Machine-learning estimates, not calculations

ML-r2SCAN+rVV10 gives the trigonal Sc2C (10-10)/tetragonal Ti3Ge (101) interface a W_sep of 2.95 J/m².
ML-r2SCAN+rVV10 predicts that the C15 LuIr2 (100)/orthorhombic NiGe (011) interface has a W_sep of 3.78 J/m².
ML-r2SCAN+rVV10 predicts that the interface between NiAl (110) and TiO2 (101) (anatase type) (remark: this method failed a lab check: a work of adhesion's change between two substrates) has a W_sep of 0.85 J/m².
ML-r2SCAN+rVV10 gives the hexagonal NiSb (10-11)/monoclinic Ga2Se3 (010) interface (remark: this method failed a lab check: work of separation) a W_sep of 1.2 J/m².